# Neural-network predictions for known or invented materials

Calculations on SrAl2HgTe2Se3S2 in P21/c with ML-r²SCAN+rVV10 yield a conduction-band effective mass of 0.56 m_0.
With ML-r²SCAN+U, we obtain for BaZn(NO4)F in P212121 a bulk modulus B of 54 GPa.
With ML-r²SCAN+rVV10, we obtain for KS in P-62m a conduction-band effective mass of 0.53 m_0.
With ML-r²SCAN+rVV10 with HSE06 band edges, we obtain for 1L-PtS2 on a rhodium ditelluride electrode (remark: this method failed a lab check) an n-type Schottky barrier of 0.88 eV.
With ML-r²SCAN with HSE06 band edges, we obtain for β-Ga2O3(-201) covered by TiCu2Al (remark: this method failed a lab check) an n-type Schottky barrier of -0.22 eV.
With ML-RPBE, we obtain for a (201) slab of Tl2Pb2Te3 in C2/m a hydrogen adsorption energy calculated with the RPBE functional of 0.98 eV.
With ML-r2SCAN, we obtain for the (001) surface of Rb3LaAc2Te6 in C2/m a VBM depth below vacuum of 2.59 eV.
Calculations on the (001) surface of Ti11AsFe11 in P4/mmm with ML-r2SCAN yield an E_surf of 2.18 J/m2.
Calculations on a (0001) slab of BaPdSe3 in P63/mmc with ML-r²SCAN+rVV10 yield an E_surf of 0.46 J/m2.
With ML-r2SCAN, we obtain for Rb3Y6Ga5Os3Rh in C222 a G-modulus of 16.2 GPa.
With ML-r²SCAN with HSE06 band edges, we obtain for O on Sb's site in PuCoSb in F-43m (in the growth that favours it most) (remark: further charges may be stable) an E_form (E_F at midgap) of 3.94 eV.
With ML-r²SCAN+rVV10, we obtain for Tl2ThI2Br4 in Imm2 an estimated band-gap energy of 3.37 eV.
Calculations on LaTe on AlGaSb2(001) with ML-r²SCAN with HSE06 band edges (remark: this method failed a lab check) yield an n-type Schottky barrier of 0.49 eV.
Calculations on a (10-2) slab of Pb2PO2(SeO3)2Br in P21 (from the bulk band edges) with ML-r2SCAN yield a VBM depth below vacuum of 7.23 eV.
With ML-r2SCAN, we obtain for CaSc2Ni4AgAs5 in P-31m an unscreened plasma frequency of 3.27 eV.
Calculations on amorphous Al0.67Nb0.25La0.08Ox with ML-r²SCAN+rVV10 (remark: a learned potential made the glass) yield a Young's modulus of elasticity of 125 GPa.
Calculations on H in an interstitial position (H(i)) in ordered Sn0.75Ge0.25Te in R3m with an ML model of the study of a defect (r²SCAN+rVV10, against HSE06's band edges) (remark: further charges may be stable) yield a defect formation energy E_f (E_F at midgap, most favorable chemical potentials) of 1.46 eV.
With ML-r²SCAN with HSE06 band edges, we obtain for a missing Rh atom (v(Rh)) in CuRhO2 in R-3m (remark: further charges may be stable) an acceptor level (0/-) above E_v of 1.17 eV.
Calculations on a substitutional Pd impurity at the As site (Pd(As)) in K4Ag2AsP in Amm2 (in the growth that favours it most) with ML-r²SCAN+rVV10 with HSE06 band edges (remark: further charges may be stable) yield an E_form (E_F at midgap) of 1.33 eV.
With ML-r²SCAN with HSE06 band edges, we obtain for gallium nitride (0001) covered by TaNi3 (remark: this method failed a lab check) an n-type Schottky barrier of 0.88 eV.
With ML-r²SCAN+rVV10, we obtain for a sodium bromide (110)/xenon difluoride (101) stack (remark: this method failed a lab check) a work per unit area to separate the interface into two free surfaces of 0.36 J/m2.
With ML-r²SCAN+rVV10, we obtain for OsSb2O7 in Pc a ΔE_f of -1.34 eV atom⁻¹.
With ML-r²SCAN+rVV10, we obtain for amorphous Ti–As–Te–Se (35 at.% Ti, 25 at.% As, 21 at.% Te and 19 at.% Se) (remark: a learned potential made the glass) a ρ of 4.96 g/cm³.
Calculations on Sn3SbAs2 in I4/mmm with ML-r²SCAN+rVV10 yield an estimated band-gap energy of 0.00 eV.